These notes report only estimates from a machine-learned model of what the named methods would give, not calculations or measurements. Some random noise has been added.

Next is the nearest-neighbour pair of the O monovacancy and a single Sb atom replacing Mg in rock-salt MgO (remark: all defects neutral), where ML-HSE06 puts the defect-pair binding energy at 2.69 eV.
Density functional theory with ML-HSE06 puts the binding energy (drop in energy from two distant neutral defects to one neutral pair) for a defect pair in CeO2 with a vacant O site next to substitutional F on the O site at about 0.2 eV.
Evaluating the neutral-state binding energy for one Cl atom in place of a host N atom adjacent to the B interstitial in BN (F-43m) with ML-HSE06 gives -0.2 eV.
The ML-HSE06 result for the binding energy of Mn at an interstitial site immediately neighbouring the Cr-on-Ca substitution in CaF2 (Fm-3m) (remark: all defects neutral) is about 4.13 eV.
Based on ML-HSE06, the pair dissociation energy (energy needed to split the neutral pair into isolated neutral defects) for the 1NN complex of Pt at an interstitial site with Bi at a site normally held by O in bixbyite In2O3 is estimated at 2.50 eV.
ML-HSE06 predicts the neutral binding energy (referenced to the two isolated neutral defects, positive if pairing is favoured) for one W atom in an interstitial position adjacent to one C atom in place of a host O atom in Ga2O3 (C2/m) to be 4.4 eV.
Within the ML-HSE06 approximation, the neutral complex binding energy for Te at a site normally held by O with a single P atom replacing O as its nearest neighbour in bixbyite Sc2O3 takes the value 1.40 eV.
The ML-HSE06 data give the neutral-pair binding energy (positive when the pair is more stable than its separate neutral parts) for a single Cu interstitial with Se on the O sublattice as its nearest neighbour in Al2O3 (C2/m) as about -0.13 eV.
